Please note that all values here are machine-learned estimates of the indicated method's results, not actual calculations or measurements. Some random noise has been added.

The ML-predicted HSE06 data give the overall cluster binding energy (all species neutral, positive when more stable than the fully separated parts) for a monovacancy with one Sn and three In substituted in its first shell in germanium as 3.8 eV.
For the Pd_Ge substitutional defect and Br at a site normally held by Si on neighbouring sites in SiGe, ordered as zinc blende (the real alloy is random), we find the ML-predicted HSE06 complex binding energy (sum of the two neutral formation energies minus that of the neutral pair) to be 2.2 eV.
In the case of a dopant-vacancy complex of composition Se2Sb2V in Ge (Fd-3m), the full dissociation energy (cost of separating the cluster into a vacancy and individual dopants, all neutral) from ML-predicted HSE06 is about 7.7 eV.
Going by ML-predicted HSE06, the neutral binding energy (referenced to the two isolated neutral defects, positive if pairing is favoured) for Ag substituting for Si and interstitial Al on neighbouring sites in Si (Fd-3m) should be 2.5 eV.
Estimated pair binding energy for Mn substituting for Si next to the Ni_i defect in SiGe, ordered as zinc blende (the real alloy is random) (remark: all defects neutral) (ML-predicted HSE06): about 2.1 eV.
The predicted defect-pair binding energy for the Au interstitial with one C atom in an interstitial position as its nearest neighbour in SiGe, ordered as zinc blende (the real alloy is random) (remark: all defects neutral), using ML-predicted HSE06, is 2.0 eV.
Here the capture energy (drop in energy on adding one neutral interstitial to the neutral cluster) for the complex formed when the Fe_i defect joins the BiV complex in Ge (Fd-3m) is given by ML-predicted HSE06 as 2.8 eV.
Q: What is the ML-predicted HSE06 binding energy (neutral pair relative to its separate neutral parts, positive if bound) for a complex of an extra Ti atom between lattice sites and the Zn interstitial at nearest-neighbour separation in Ge (Fd-3m)? A: 1.1 eV.
Within ML-predicted HSE06, the defect-pair binding energy for Mn substituting for Ge next to the Al interstitial in Ge (Fd-3m) (remark: all defects neutral) comes to about 2.1 eV.
Result for Ge (Fd-3m) containing a single P atom replacing Ge and a single Cu interstitial as nearest neighbours (remark: all defects neutral), ML-predicted HSE06 level, pair binding energy: -0.02 eV.
Modelling Ru occupying one Si site as a nearest neighbour of Ag on the Si sublattice in SiGe, ordered as zinc blende (the real alloy is random) with ML-predicted HSE06, one finds that the pair binding energy (neutral charge states, negative if unbound) is 0.4 eV.
Result for interstitial Ta next to La occupying one Si site in silicon, ML-predicted HSE06 level, neutral-pair binding energy (positive when the pair is more stable than its separate neutral parts): 2.3 eV.
According to ML-predicted HSE06, the pair binding energy for Sb at a site normally held by Si immediately neighbouring an interstitial Fe atom in Si (remark: all defects neutral) equals 0.1 eV.
With the ML-predicted HSE06 functional, the neutral-interstitial binding energy for Cr at an interstitial site trapped by a vacancy decorated with three Sn on adjacent substitutional sites in germanium works out to 2.0 eV.
